formula & symmetry & system & theory & remark & result \\
\hline
β-Al0.75In0.5Ga0.75O3/β-AlxIn1−xGaO3 (x = 0.75) interface on a (010) β-Al0.75In0.25GaO3 substrate & - & - & an ML model of a dielectric-dependent hybrid+SOC & this method failed a lab check & ΔE_c (β-Al0.75In0.25GaO3 relative to β-Al0.75In0.5Ga0.75O3) 0.57 eV \\
Ca15Mg14ZrSn & Pmc21 & - & ML-DFT-r2SCAN & - & formation energy -0.08 eV per atom \\
non-crystalline Ba0.6La0.4O0.79N0.28 & - & - & ML-r2SCAN+rVV10 & a learned potential made the glass & formation energy per atom -2.49 eV per atom \\
Si1−xGex (x = 0.875)/In0.5625Al0.4375As0.75P0.25 interface on a (001) GaP substrate & - & - & ML-HSE06+SOC & this method failed a lab check & ΔE_v (Si0.125Ge0.875 relative to In0.5625Al0.4375As0.75P0.25) 0.68 eV \\
monoclinic Li4CuSb5O10 & P2_1/c & - & ML-r2SCAN+U & - & shear modulus μ 18.9 GPa \\
Pm-3m HoTl(110) contact on P6_3mc GaN(10-10) & - & - & ML-r2SCAN+rVV10 with HSE06 band edges & this method failed a lab check; 4f levels left out & barrier height Φ_Bn 0.98 eV \\
triclinic Co(P2H8N2)(P2O4) & P-1 & - & ML-r2SCAN+rVV10 & without LO-TO splitting & highest Γ-point phonon frequency 2915 cm⁻¹ \\
orthorhombic CsSb2I7 (110) surface & Fmm2 & - & ML-r2SCAN+rVV10 & - & IP 6.11 eV \\
tetragonal Sc2Mg3 (110) surface & P4/mmm & - & ML-RPBE & - & hydrogen adsorption energy calculated with the RPBE functional -0.81 eV \\
non-crystalline Sc2O3–Y2O3 (62 mol% Sc2O3, 38 mol% Y2O3) & - & - & ML-r2SCAN+rVV10 & a learned potential made the glass & density (d) 4.41 g/cm^3 \\
tetragonal ScCu4As2 (110) surface & P4_2/mnm & - & ML-DFT-r2SCAN & - & adsorption energy E_ads of H at the r2SCAN level -0.56 eV \\
a-Ti0.8Si0.2O2/4H-SiC insulator-semiconductor interface & - & - & ML-r2SCAN with hybrid band edges & a learned potential made the glass; this method failed a lab check & conduction-edge offset (Ti0.8Si0.2O2 minus 4H-SiC) -0.03 eV \\
triclinic PbHf6O4(PO4)4 & P1 & - & ML-DFT-r2SCAN & - & hole effective mass 5.4 m0 \\
Bi(0001) on NaF(110) (rock salt structure) & - & - & ML-r2SCAN+rVV10 with HSE06 band edges & - & barrier height Φ_Bn 4.17 eV \\
non-crystalline GeO2–HfO2–La2O3–SrO (57.1 mol% GeO2, 26.5 mol% HfO2, 5.8 mol% La2O3, 10.6 mol% SrO) & - & - & ML-r2SCAN+rVV10 & a learned potential made the glass & Young's modulus 81 GPa \\
monoclinic Be3Si2O7 & P2_1 & - & ML-DFT-r2SCAN & - & shear modulus μ 88 GPa \\
a-Si0.6Ba0.4O1.6/Si insulator-semiconductor interface & - & - & ML-r2SCAN with hybrid band edges & a learned potential made the glass; this method failed a lab check & conduction-edge offset (Si0.6Ba0.4O1.6 minus Si) 2.07 eV \\
body-centered cubic niobium & - & strontium dissolved at low concentration & ML-DFT-r2SCAN & - & solution energy relative to the elemental solute 3.37 eV \\
non-crystalline Sn17Ge32Te30Se21 (at.%) & - & - & ML-r2SCAN+rVV10 & a learned potential made the glass & formation energy per atom -0.09 eV per atom \\
amorphous Fe85B11C4 & - & - & ML-DFT-r2SCAN & a learned potential made the glass & density (d) 7.44 g/cm^3 \\
Ru(0001)–ML Bi2Se3 interface & - & - & ML-r2SCAN+rVV10 with HSE06 band edges & this method failed a lab check & barrier height Φ_Bn -0.78 eV \\
Ba3Mn3Ge2Au8 & I4/mcm & - & ML-DFT-r2SCAN & - & incompressibility 68 GPa \\
non-crystalline SiO2–Nb2O5–P2O5–GeO2 (60 mol% SiO2, 23.3 mol% Nb2O5, 10 mol% P2O5, 6.7 mol% GeO2) & - & - & ML-r2SCAN+rVV10 & a learned potential made the glass & density (d) 3.04 g/cm^3 \\
non-crystalline As6Se22S72 (at.%) & - & - & ML-r2SCAN+D3 & a learned potential made the glass & formation energy per atom 0.04 eV per atom \\
orthorhombic AlB31N32 & Imm2 & - & ML-HSE06+D3 & - & formation energy -1.31 eV per atom \\
a-SiO2/a-HfO2 heterostructure with a ternary oxide interlayer of 75 cation% Gd and 25 cation% Bi & - & - & ML-DFT-r2SCAN & a learned potential made the glass; this method failed a lab check; the HfO2 is largely crystalline & ΔVt -0.570 V \\
tetragonal Li2Cu2O3 & I4/mmm & - & ML-DFT-r2SCAN & - & shear modulus μ 47.1 GPa \\
monoclinic Na2K2MnCl6 & C2/m & - & ML-DFT-HSE06 & - & estimated E_g 5.34 eV \\
non-crystalline Al2O3–SrO–Ta2O5 (32.3 mol% Al2O3, 46.2 mol% SrO, 21.5 mol% Ta2O5) & - & - & ML-DFT-r2SCAN & a learned potential made the glass & DC dielectric constant 11.8 \\
Pnma YScO3(100) on a P4_2/nmc HfO2(100) substrate & - & - & ML-r2SCAN+rVV10 with HSE06 band edges & - & ΔE_v (YScO3 relative to HfO2) 0.01 eV \\
triclinic Ca16Nb2VSi7O37 (001) surface & P-1 & from the bulk band edges & ML-DFT-r2SCAN & - & IP 3.80 eV \\
hexagonal tantalum diboride & P6/mmm & - & ML-DFT-r2SCAN & - & α_V/3 at 300 K 7.1 ×10⁻⁶ K⁻¹ \\